{"formula": "cubic calcium oxide (100)/hexagonal molybdenum ditelluride (0001)", "xc": "ML-r2SCAN+rVV10", "remark": "this method failed a lab check", "ideal work of separation [J m-2]": 0.39}
{"formula": "amorphous SiO2/HfO2 with a mixed-oxide dipole layer (75% Sm, 25% Zr)", "xc": "ML-DFT-r2SCAN", "remark": "a learned potential made the glass; this method failed a lab check; the HfO2 is largely crystalline", "change in threshold voltage [V]": -0.396}
{"formula": "KAlTe2", "sg": "I-42d, No. 122", "case": "K_i", "xc": "ML-DD-RSH-CAM", "remark": "further charges may be stable", "acceptor ionization energy (0/−1) [eV]": 3.02}
{"formula": "(0001)-oriented Ag2ReCl6 surface", "sg": "R-3, No. 148", "xc": "ML-r2SCAN+rVV10", "surface energy [J m-2]": 0.15}
{"formula": "Ag2NiGeSe4", "sg": "I-42m, No. 121", "xc": "ML-HSE06+D3", "ΔEf [eV/atom]": -0.23}
{"formula": "TaFe3", "sg": "Immm, No. 71", "xc": "ML-DFT-r2SCAN", "direction-averaged coefficient of linear thermal expansion (CLTE) at 300 K [10⁻⁶/K]": 8.0}
{"formula": "(01-18)-oriented HoH2Cl surface", "sg": "R-3m, No. 166", "xc": "ML-r2SCAN+rVV10", "remark": "4f levels left out", "ionization potential (IP) [eV]": 5.02}
{"formula": "hafnium oxide–crystalline Ti3MoC4 interface, interfacial oxygen 4.5 nm⁻²", "xc": "ML-DFT-r2SCAN", "remark": "a learned potential made the glass; this method failed a lab check", "eWF [eV]": 3.85}
{"formula": "P213 FeSi(100) on R-3c Al2O3(0001)", "xc": "ML-r2SCAN+rVV10 with HSE06 band edges", "ΔEv (film relative to the substrate) [eV]": 3.00}
{"formula": "HgGaAlO2(PO4)", "sg": "Cc, No. 9", "case": "(010) slab", "xc": "ML-DFT-r2SCAN", "ionization potential (IP) [eV]": 7.07}
{"formula": "amorphous In0.56Sn0.28Al0.16O1.64", "xc": "ML-r2SCAN with HSE06's shift", "remark": "a learned potential made the glass; this method failed a lab check", "predicted Tauc-plot optical bandgap [eV]": 2.36}
{"formula": "amorphous As35Si25Te40", "xc": "ML-r2SCAN+rVV10", "remark": "a learned potential made the glass", "Young's modulus E [GPa]": 22.5}
{"formula": "Ag2BiInS4", "sg": "P2/c", "case": "(11-1) surface", "xc": "ML-r2SCAN+D4", "ionization potential (IP) [eV]": 5.03}
{"formula": "alumina–NbSc interface", "xc": "ML-DFT-r2SCAN", "remark": "a learned potential made the glass; this method failed a lab check", "eWF [eV]": 3.49}
{"formula": "Sc4Pb3O12", "sg": "P-1, No. 2", "xc": "ML-DFT-HSE06", "high-frequency relative permittivity": 4.85}
{"formula": "Ti4Ta2WMo2", "sg": "P-1, No. 2", "xc": "ML-DFT-r2SCAN", "ΔEf [eV/atom]": -0.05}